Machine-learning estimates, not calculations

## Pd(001)/SnO2-terminated BaSnO$_{3}$(001) stack
estimated r2SCAN+rVV10 results
remark: this method failed a lab check: a work of adhesion's change between two substrates
work of separation (WoS): 1.88 J/m^2

## Pm-3m LaPb3(110) on Pm-3m LiTl(110)
estimated r2SCAN+rVV10 results
work of interfacial separation: 1.14 J/m^2

## rhombohedral PtCoO$_{2}$(0001)/cubic ThO$_{2}$(111) interface
estimated r2SCAN+rVV10 results
remark: this method failed a lab check: work of separation
work of interfacial separation: 2.49 J/m^2

## rhombohedral RbLuSe$_{2}$(11$\bar{2}$0)/rhombohedral KErS$_{2}$(0001) interface
estimated r2SCAN+rVV10 results
work of interfacial separation: 0.41 J/m^2

## hexagonal TiSe(10$\bar{1}$0)/cubic SmRh(110) interface
estimated r2SCAN+rVV10 results
work of interfacial separation: 1.86 J/m^2

## cubic TiIr$_{3}$(100)/cubic Nb$_{3}$Sn(100) interface
estimated r2SCAN+rVV10 results
work of interfacial separation: 5.36 J/m^2

## cubic Th(110)/orthorhombic YF$_{3}$(101) interface
estimated r2SCAN+rVV10 results
remark: this method failed a lab check: work of separation
work of interfacial separation: 0.85 J/m^2

## cubic Ag(110)/tetragonal YB$_{4}$(110) interface
estimated r2SCAN+rVV10 results
work of interfacial separation: 2.55 J/m^2